Estimated by a model fitted to DFT

compound	symmetry	system	method	result
monoclinic indium gallium zinc oxide (InGaZnO4)	P2/m	zirconium incorporated on the zinc sublattice adjacent to zirconium incorporated on the indium sublattice, ordered arrangement of the alloy atoms	ML-estimated HSE06	binding energy (positive if they attract) (between neutral defects) -0.32 eV
monoclinic HfO2	P21/c	rhenium incorporated on the hafnium sublattice adjacent to indium incorporated on the hafnium sublattice	ML-HSE06	binding energy (positive if they attract) (Fermi level at mid-gap) 0.3 eV
theta-Al2O3	-	interstitial chromium adjacent to iodine incorporated on the oxygen sublattice	ML-HSE06	binding energy (positive if they attract) (between neutral defects) 1.25 eV
3C-SiC	F-43m	silicon vacancy adjacent to gold incorporated on the carbon sublattice	estimated HSE06	binding energy (positive if they attract) (Au_C(-1) + v_Si(0) → Au_C–v_Si(-1)) 4.58 eV
monoclinic ordered Hf0.5Zr0.5O2	Pc	interstitial sodium adjacent to tungsten incorporated on the hafnium sublattice, ordered arrangement of the alloy atoms	ML-estimated HSE06	binding energy (positive if they attract) (between neutral defects) 1.02 eV
gallium nitride (GaN)	-	hafnium incorporated on the gallium sublattice adjacent to calcium incorporated on the gallium sublattice	surrogate HSE06	binding energy (positive if they attract) (Ca_Ga(0) + Hf_Ga(+1) → Ca_Ga–Hf_Ga(+1)) 0.24 eV
Ge	-	interstitial iron adjacent to silicon at a substitutional site	ML-estimated HSE06	binding energy (positive if they attract) (between neutral defects) 0.09 eV
baddeleyite (ZrO2)	-	oxygen interstitial adjacent to strontium incorporated on the zirconium sublattice	ML-estimated HSE06	binding energy (positive if they attract) (Sr_Zr(0) + O_i(0) → Sr_Zr–O_i(0)) 1.5 eV
cassiterite (SnO2)	-	interstitial nitrogen adjacent to tantalum incorporated on the tin sublattice	surrogate HSE06	binding energy (positive if they attract) (Ta_Sn(+1) + N_i(0) → Ta_Sn–N_i(+1)) 0.44 eV
wurtzite ZnO	P63mc	C on O's site next to Ta on Zn's site	estimated HSE06	binding energy (positive if they attract) (between neutral defects) 2.27 eV
α-CaF2	-	zirconium incorporated on the calcium sublattice adjacent to aluminum incorporated on the calcium sublattice	ML-predicted HSE06	binding energy (positive if they attract) (Al_Ca(-1) + Zr_Ca(-1) → Al_Ca–Zr_Ca(-2)) 0.77 eV
magnesium oxide (MgO)	-	interstitial beryllium adjacent to aluminum incorporated on the magnesium sublattice	ML-predicted HSE06	binding energy (positive if they attract) (Al_Mg(+1) + Be_i(0) → Al_Mg–Be_i(+1)) 0.41 eV
aluminum nitride (AlN)	-	interstitial chlorine adjacent to barium incorporated on the aluminum sublattice	ML-estimated HSE06	binding energy (positive if they attract) (Ba_Al(-1) + Cl_i(-1) → Ba_Al–Cl_i(-2)) 0.22 eV
bixbyite In2O3	Ia-3	interstitial cobalt adjacent to tungsten incorporated on the indium sublattice	estimated HSE06	binding energy (positive if they attract) (W_In(+3) + Co_i(+2) → W_In–Co_i(+5)) -2.02 eV
diamond cubic Si	Fd-3m	Al on Si's site next to Au on Si's site	ML-HSE06	binding energy (positive if they attract) (between neutral defects) 1.33 eV
monoclinic Ga2O3	-	interstitial manganese adjacent to yttrium incorporated on the gallium sublattice	surrogate HSE06	binding energy (positive if they attract) (Y_Ga(0) + Mn_i(+2) → Y_Ga–Mn_i(+2)) -0.01 eV
zinc telluride (ZnTe)	-	lanthanum incorporated on the zinc sublattice adjacent to copper incorporated on the zinc sublattice	ML-HSE06	binding energy (positive if they attract) (Cu_Zn(-1) + La_Zn(+1) → Cu_Zn–La_Zn(0)) 0.39 eV
α-quartz SiO2	-	fluorine incorporated on the oxygen sublattice adjacent to arsenic incorporated on the oxygen sublattice	ML-predicted HSE06	binding energy (positive if they attract) (As_O(-1) + F_O(+1) → As_O–F_O(0)) 2.75 eV
antiferrodistortive SrTiO3	-	interstitial iron adjacent to sulfur incorporated on the oxygen sublattice	estimated HSE06	binding energy (positive if they attract) (Fermi level at mid-gap) 0.15 eV
cubic diamond (C)	-	silicon at a substitutional site adjacent to gallium at a substitutional site	ML-estimated HSE06	binding energy (positive if they attract) (Ga_C(0) + Si_C(0) → Ga_C–Si_C(0)) -0.99 eV
zinc-blende InP	F-43m	Cu on In's site next to interstitial F	surrogate HSE06	binding energy (positive if they attract) (Fermi level at mid-gap) 0.27 eV
CuAu-I ordered InGaAs2	P-4m2	Br on As's site next to Mn on In's site, an ordered alloy	surrogate HSE06	binding energy (positive if they attract) (Fermi level at mid-gap) 0.84 eV
2H-WSe2	-	tungsten vacancy adjacent to lanthanum incorporated on the tungsten sublattice	ML-predicted HSE06	binding energy (positive if they attract) (between neutral defects) 2.27 eV
zinc-blende AlAs	F-43m	interstitial C next to interstitial Mn	ML-predicted HSE06	binding energy (positive if they attract) (Fermi level at mid-gap) 1.48 eV